Values estimated by a neural network for possibly hypothetical materials (not first-principles results):

We ran ML-DFT (r2SCAN) on amorphous Si0.52Al0.48O1.19N0.38 (remark: a learned potential made the glass) and found that its predicted band gap including tail states is 3.6 eV.
We ran ML-vdW-DF-cx on SrSn3O4 (P-62c, no. 190) and found that its predicted band gap E_g is 1.7 eV.
We ran ML-DFT (r2SCAN) on LuHf4N5 (110) (I4/m, no. 87) and found that its WF is 2.2 eV.
We ran ML-r2SCAN+rVV10 with HSE06 band edges on a trigonal Sm2O2Se(01-11)/orthorhombic SrZrO3(010) heterostructure (remark: 4f levels left out) and found that its VBO (Sm2O2Se relative to SrZrO3) is 2.1 eV.